ML-r²SCAN with HSE06 band edges predicts that V_Na in NaCa2Ge3O8(OH) [P-1, #2] (in the growth that favours it most) (remark: further charges may be stable) has a formation energy for EF in the middle of the band gap of 1.0 eV. ML-r²SCAN+rVV10 with HSE06 band edges gives P vacancy in CsZnIn2P3 [Ama2] (in the growth that favours it most) (remark: further charges may be stable) a formation energy for EF in the middle of the band gap of 1.3 eV. an ML model of the study of a defect (r²SCAN, against HSE06's band edges) gives F_O in Cd4OS3 [Pmn2_1, #31] (remark: further charges may be stable) a mid-gap defect formation energy in the most favourable chemical-potential limit of -0.4 eV. ML-r²SCAN with HSE06 band edges predicts that Mg_Cu in SrCu4Si2Hg2Ge2S13 [P1, #1] (in the growth that favours it most) (remark: further charges may be stable) has a formation energy for EF in the middle of the band gap of 0.6 eV. an ML model of the study of a defect (r²SCAN+rVV10, against HSE06's band edges) gives I on Te's site in MgCd2ZnTe4 [I-4] (remark: further charges may be stable) a mid-gap defect formation energy in the most favourable chemical-potential limit of 0.4 eV. ML-r²SCAN with HSE06 band edges gives Al on Mg's site in Mg5SeS4 [I4/mmm] (in the growth that favours it most) (remark: further charges may be stable) a formation energy for EF in the middle of the band gap of 0.1 eV. ML-r²SCAN+rVV10 with HSE06 band edges gives Al_Mg in Cu2MgGeTe4 [I-42m, #121] (in the growth that favours it most) (remark: further charges may be stable) a formation energy for EF in the middle of the band gap of 0.4 eV. an ML model of the study of a defect (r²SCAN, against HSE06's band edges) predicts that O_i in ordered Hf0.0625Ti0.9375S2 [R-3m, #166] (remark: further charges may be stable) has a mid-gap defect formation energy in the most favourable chemical-potential limit of 1.4 eV. ML-r²SCAN+rVV10 with HSE06 band edges predicts that Fe_Ga in Ba2YGaO5 [Cmc2_1, #36] (in the growth that favours it most) (remark: further charges may be stable) has a formation energy for EF in the middle of the band gap of 0.0 eV. ML-r²SCAN+rVV10 with HSE06 band edges gives C_O in As(HSeO3)(SeO3) [Cc, #9] (in the growth that favours it most) (remark: further charges may be stable) a formation energy for EF in the middle of the band gap of 5.5 eV. ML-r²SCAN+rVV10 with HSE06 band edges gives F_S in GeS2 [P2_1/c, #14] (in the growth that favours it most) (remark: further charges may be stable) a formation energy for EF in the middle of the band gap of 1.2 eV. ML-r²SCAN with HSE06 band edges predicts that Ag on Sn's site in Ag2HgSnS4 [I-42m] (in the growth that favours it most) (remark: further charges may be stable) has a formation energy for EF in the middle of the band gap of 1.8 eV. ML-r²SCAN+rVV10 with HSE06 band edges gives Si on In's site in Ag2InAsSe4 [P1] (in the growth that favours it most) (remark: further charges may be stable) a formation energy for EF in the middle of the band gap of 0.8 eV. ML-r²SCAN with HSE06 band edges gives Cl_O in LiNbO3 [R3c, #161] (in the growth that favours it most) (remark: further charges may be stable) a formation energy for EF in the middle of the band gap of 0.7 eV. ML-r²SCAN+rVV10 with HSE06 band edges predicts that Co on Mg's site in Mg2CdSe3 [Cc] (in the growth that favours it most) (remark: further charges may be stable) has a formation energy for EF in the middle of the band gap of 0.2 eV. ML-r²SCAN with HSE06 band edges gives V_O in Sr2P6O17 [P2_1, #4] (in the growth that favours it most) (remark: further charges may be stable) a formation energy for EF in the middle of the band gap of 1.1 eV. an ML model of the study of a defect (r²SCAN+rVV10, against HSE06's band edges) gives Pm_Ag in Ag2CdSnSeS3 [Cm, #8] (remark: further charges may be stable) a mid-gap defect formation energy in the most favourable chemical-potential limit of 2.0 eV. ML-r²SCAN+rVV10 with HSE06 band edges predicts that Po_P in Ba3SnP3 [P2_1/c, #14] (in the growth that favours it most) (remark: further charges may be stable) has a formation energy for EF in the middle of the band gap of 1.2 eV. an ML model of the study of a defect (r²SCAN, against HSE06's band edges) predicts that S_i in Ag2CuPSe4 [I-4, #82] (remark: further charges may be stable) has a mid-gap defect formation energy in the most favourable chemical-potential limit of 1.5 eV. an ML model of the study of a defect (r²SCAN+rVV10, against HSE06's band edges) predicts that P_i in La3CoSiS7 [P6_3, #173] (remark: further charges may be stable) has a mid-gap defect formation energy in the most favourable chemical-potential limit of 2.5 eV. ML-r²SCAN with HSE06 band edges gives As_O in MoO3 [Pna2_1, #33] (in the growth that favours it most) (remark: further charges may be stable) a formation energy for EF in the middle of the band gap of 0.7 eV. ML-r²SCAN+rVV10 with HSE06 band edges predicts that Al_Ge in Be2SnGeAs4 [I-4, #82] (in the growth that favours it most) (remark: further charges may be stable) has a formation energy for EF in the middle of the band gap of -0.2 eV. an ML model of the study of a defect (r²SCAN+rVV10, against HSE06's band edges, with one trapped carrier's self-interaction removed) predicts that Si on Se's site in Gd2TeSe2 [Immm] (remark: further charges may be stable) has a mid-gap defect formation energy in the most favourable chemical-potential limit of 2.9 eV. ML-r²SCAN with HSE06 band edges gives Y_Mg in Li2MgBr4 [Cmmm, #65] (in the growth that favours it most) (remark: further charges may be stable) a formation energy for EF in the middle of the band gap of -0.7 eV. ML-r²SCAN+rVV10 with HSE06 band edges predicts that V_Cu in CuAl3As2Te2 [P-4m2, #115] (in the growth that favours it most) (remark: further charges may be stable) has a formation energy for EF in the middle of the band gap of -0.3 eV. ML-r²SCAN+rVV10 with HSE06 band edges gives Al_Mg in Ac2MgTiS6 [C2/m, #12] (in the growth that favours it most) (remark: further charges may be stable) a formation energy for EF in the middle of the band gap of -0.6 eV. ML-r²SCAN+rVV10 with HSE06 band edges gives Cu_i in GeO [Pca2_1, #29] (in the growth that favours it most) (remark: further charges may be stable) a formation energy for EF in the middle of the band gap of 1.9 eV. ML-r²SCAN+rVV10 with HSE06 band edges predicts that interstitial Ge in Ga2GeS [I-42d] (in the growth that favours it most) (remark: further charges may be stable) has a formation energy for EF in the middle of the band gap of 2.8 eV. ML-r²SCAN with HSE06 band edges gives Tl_Mg in Mg6GeO8 [Fm-3m, #225] (in the growth that favours it most) (remark: further charges may be stable) a formation energy for EF in the middle of the band gap of 2.1 eV. ML-r²SCAN+rVV10 with HSE06 band edges predicts that Zr on Li's site in LiMg2InTe4 [I-42m] (in the growth that favours it most) (remark: further charges may be stable) has a formation energy for EF in the middle of the band gap of 1.9 eV. ML-r²SCAN with HSE06 band edges predicts that F on O's site in BaBi2B4O10 [P21/c] (in the growth that favours it most) (remark: further charges may be stable) has a formation energy for EF in the middle of the band gap of 0.4 eV. ML-r²SCAN with HSE06 band edges gives Mg_Ga in CuGaO2 [R-3m, #166] (in the growth that favours it most) (remark: further charges may be stable) a formation energy for EF in the middle of the band gap of -0.2 eV.